| compound | symmetry | method | RMS Fermi velocity [×10⁵ m/s] |
|---|---|---|---|
| orthorhombic Mg2Ag7InSb2 | Cmmm | ML-DFT-r2SCAN | 7.74 |
| tetragonal Y2MgSnN | P4/mmm | ML-DFT-r2SCAN | 5.25 |
| tetragonal MgMnCu4Al2 | I4_1/amd | ML-DFT-r2SCAN | 8.7 |
| rhombohedral Sc4Ir2Au | R-3m | ML-DFT-r2SCAN | 4.75 |
| monoclinic V6MoSi | P2/m | ML-DFT-r2SCAN | 2.31 |
| IrO3F | Pbcn | ML-r2SCAN+rVV10 | 1.72 |
| MgNi4Ga3 | P4/mmm | ML-DFT-r2SCAN | 6.27 |
| rhombohedral K2SrAu4 | R-3m | ML-DFT-r2SCAN | 6.34 |
| trigonal Zr10La6Pd | P-31m | ML-DFT-r2SCAN | 2.44 |
| monoclinic La8Nb4SbC2S15 | Cm | ML-DFT-r2SCAN | 2.68 |
| monoclinic Pa6AsP2Zn3 | C2/m | ML-DFT-r2SCAN | 1.69 |
| orthorhombic CaPtRh6Ge4 | Pmmm | ML-DFT-r2SCAN | 3.48 |
| orthorhombic La2SmY3Ge6 | Cmcm | ML-DFT-r2SCAN | 3.34 |
| orthorhombic Ti5Te | Cmmm | ML-DFT-r2SCAN | 2.07 |
| tetragonal Ag2VGa | P4/mmm | ML-DFT-r2SCAN | 5.15 |
| tetragonal Sr2Pt4P3 | I-4m2 | ML-DFT-r2SCAN | 3.67 |